Surrogate-model predictions

At the estimated HSE06 level, the $\mathrm{Li_{Zn}}$–$\mathrm{Si_{In}}$ pair in monoclinic indium gallium zinc oxide [P2/m] (long-range-ordered alloy) (remark: shallow levels aren't counted) shows a donor level (0/+) above E$_v$ of 0.46 eV. According to ML-estimated HSE06, the $\mathrm{Lu_{Hf}}$–$\mathrm{Mo_{Hf}}$ pair in monoclinic hafnium(IV) oxide (remark: shallow levels aren't counted) has a double acceptor level (2-/-) above E$_v$ of 4.83 eV. At the ML-estimated HSE06 level, the $\mathrm{C_{S}}$–$\mathrm{Mn_{Mo}}$ pair in 2H-moly disulfide (remark: shallow levels aren't counted) shows a donor level (0/+) above E$_v$ of 0.13 eV. According to ML-estimated HSE06, the $\mathrm{Ca_{C}}$–$\mathrm{Se_{C}}$ pair in 4H-carborundum (remark: shallow levels aren't counted) has a double donor level (+/2+) above E$_v$ of 1.16 eV. According to estimated HSE06, interstitial vanadium (V, which isn't a vacancy) next to interstitial vanadium (V, which isn't a vacancy) in diamond cubic Si [Fd-3m] (remark: shallow levels aren't counted) has a donor level (0/+) above E$_v$ of 0.73 eV. According to estimated HSE06, the $\mathrm{C_{O}}$–$\mathrm{S_{O}}$ pair in rutile tin(IV) oxide [P4$_2$/mnm] (remark: shallow levels aren't counted) has a transition level (0/2+) above E$_v$ of 2.56 eV. According to ML-estimated HSE06, Bi on Si's site next to Ge on Si's site in zinc-blende SiGe [F-43m] (an ordered alloy) (remark: shallow levels aren't counted) has a transition level (-/+) above E$_v$ of 1.02 eV. At the ML-estimated HSE06 level, the $\mathrm{Ca_{Si}}$–$\mathrm{S_{N}}$ pair in β-trisilicon tetranitride (remark: shallow levels aren't counted) shows an acceptor level (-/0) above E$_v$ of 1.4 eV. At the ML-predicted HSE06 level, P on La's site next to Te on O's site in hexagonal La2O3 [P-3m1] (remark: shallow levels aren't counted) shows a transition level (0/2+) above E$_v$ of 3.79 eV. According to estimated HSE06, Nb on B's site next to S on N's site in BN [F-43m] (remark: shallow levels aren't counted) has a double donor level (+/2+) above E$_v$ of 2.57 eV. At the surrogate HSE06 level, the $\mathrm{Cl_{O}}$–$\mathrm{Zr_{i}}$ pair in monoclinic zirconium(IV) oxide [P2$_1$/c] (remark: shallow levels aren't counted) shows a triple donor level (2+/3+) above E$_v$ of 4.08 eV. At the ML-predicted HSE06 level, the $\mathrm{Ag_{Cd}}$–$\mathrm{N_{Te}}$ pair in zinc-blende cadmium(II) telluride [F-43m] (remark: shallow levels aren't counted) shows a double acceptor level (2-/-) above E$_v$ of 0.51 eV. According to ML-predicted HSE06, the $\mathrm{Sn_{Al}}$–$\mathrm{Vac_{Al}}$ pair in theta-aluminum(III) oxide [C2/m] (remark: shallow levels aren't counted) has a double acceptor level (2-/-) above E$_v$ of 1.93 eV. According to surrogate HSE06, the $\mathrm{N_{F}}$–$\mathrm{P_{Ca}}$ pair in α-calcium difluoride (remark: shallow levels aren't counted) has a triple donor level (2+/3+) above E$_v$ of 2.05 eV. At the surrogate HSE06 level, the $\mathrm{Ca_{Al}}$–$\mathrm{Mn_{Al}}$ pair in wurtzite aluminium nitride (remark: shallow levels aren't counted) shows a double acceptor level (2-/-) above E$_v$ of 3.11 eV. According to ML-estimated HSE06, the $\mathrm{Fe_{i}}$–$\mathrm{H_{i}}$ pair in C-type yttrium sesquioxide (remark: shallow levels aren't counted) has an acceptor level (-/0) above E$_v$ of 4.25 eV. At the ML-HSE06 level, Cl on As's site next to O on As's site in zinc-blende GaAs [F-43m] (remark: shallow levels aren't counted) shows a transition level (+/3+) above E$_v$ of 0.26 eV. At the estimated HSE06 level, Li on In's site next to Sn on In's site in zinc-blende InP [F-43m] (remark: shallow levels aren't counted) shows an acceptor level (-/0) above E$_v$ of 0.14 eV. At the estimated HSE06 level, the $\mathrm{Ge_{Ga}}$–$\mathrm{Mn_{Ga}}$ pair in zinc-blende gallium monophosphide [F-43m] (remark: shallow levels aren't counted) shows a donor level (0/+) above E$_v$ of 0.27 eV. According to surrogate HSE06, the $\mathrm{P_{Mg}}$–$\mathrm{Na_{i}}$ pair in rock-salt magnesium monoxide (remark: shallow levels aren't counted) has a double acceptor level (2-/-) above E$_v$ of 6.29 eV. At the estimated HSE06 level, interstitial C next to interstitial Co in cubic Sc2O3 [Ia-3] (remark: shallow levels aren't counted) shows a transition level (5+/6+) above E$_v$ of 1.82 eV. According to ML-predicted HSE06, the $\mathrm{C_{i}}$–$\mathrm{Cl_{i}}$ pair in c-diindium trioxide (remark: shallow levels aren't counted) has a transition level (3+/5+) above E$_v$ of 1.26 eV. According to ML-HSE06, the $\mathrm{Ag_{Al}}$–$\mathrm{Ta_{Al}}$ pair in rhombohedral lanthanum aluminium oxide (remark: shallow levels aren't counted) has a double donor level (+/2+) above E$_v$ of 0.69 eV. At the surrogate HSE06 level, the $\mathrm{Pd_{Ge}}$–$\mathrm{H_{i}}$ pair in α-germanium (remark: shallow levels aren't counted) shows an acceptor level (-/0) above E$_v$ of 0.32 eV.